ML-r2SCAN+rVV10 predicts that Mg11As4Se5 (P1, #1) (at 300 K) has a tunnelling percent of conductivity of 13.3.

ML-DFT-r2SCAN gives LaMg2ScPd12 (P-62m) an interband ε2 (5 eV) of 6.93.